Machine-learned estimates follow: all values approximate what the named method would give, and none is a calculation or measurement. Some random noise has been added.

The neutral complex binding energy that ML-estimated HSE06 assigns to a pair of adjacent defects in SiGe, ordered as zinc blende (the real alloy is random) comprising the Hf-on-Si substitution and the N interstitial is 1.7 eV.
Question: For the nearest-neighbour configuration of the Ti-on-Be substitution and one C atom in place of a host O atom in BeO, what is the pair binding energy (energy of the isolated neutral defects minus that of the neutral pair) in ML-estimated HSE06? Answer: 5.75 eV.
In this work, the trap binding energy (last interstitial only, all species neutral, positive if trapped) for a dopant-vacancy complex of composition InV in Si (Fd-3m) after capturing interstitial Li at the ML-estimated HSE06 level is about 1.50 eV.
The binding energy (cost of moving the two defects far apart, all species neutral) for a defect pair in HfSiO4 (I41/amd) with substitutional As on the O site next to one Ni atom in an interstitial position, according to ML-estimated HSE06, is about 4.65 eV.
Note on the Ni(111)/Y2O3(110) (bixbyite structure) stack with 11.4 atoms of Ti per square nanometre between the layers (remark: this method failed a lab check: a work of adhesion's change between two substrates): relaxed work of separation with ML-estimated r2SCAN+rVV10 is 2.5 J/m².
Method: ML-estimated r2SCAN; property: bulk-to-interface transfer energy (dopant energy at the best interface site minus that in the semiconductor); structure: N at an interstitial site placed at the Ti-on-SiGe(001) interface (remark: an idealized interface); value: -2.4 eV.
Within the ML-estimated r2SCAN approximation, the segregation energy (best interface site versus semiconductor bulk, negative values favour pile-up) for the LaZn/Si(001) interface with the Zr interstitial (remark: an idealized interface) takes the value -1.52 eV.
What does ML-estimated HSE06 give for the binding energy (energy released when two neutral defects form a neutral pair) of the nearest-neighbour pair of Br at a site normally held by O and Ni at an interstitial site in LaAlO3 (R-3c)? 0.3 eV.
The short answer is that the ML-estimated HSE06 pairing energy (isolated neutral defects minus neutral pair, positive if bound) for the product of the W_i defect falling into a single Ga vacancy in zinc-blende GaSb is about 1.79 eV.
Property: interfacial work of separation; system: Zr-ended CaZrO3(010) (orthorhombic perovskite structure) covered first with a sheet density of 3.1e14 O atoms per cm² and then with Ru(0001) (remark: this method failed a lab check: a work of adhesion's change between two substrates); ML-estimated r2SCAN+rVV10 value: 1.5 J/m2.
Property: relaxed film-substrate work of separation; system: the Bi(0001)/W-ended tungsten carbide-type WC(0001) interface with C at 0.86 monolayer coverage (remark: not checked against measurements); ML-estimated r2SCAN value: about 1.00 J/m².
The predicted neutral-state binding energy for substitutional Sb on the Mo site as a nearest neighbour of one Be atom in place of a host Mo atom in bulk 2H-MoS2, using ML-estimated HSE06, is 0.50 eV.
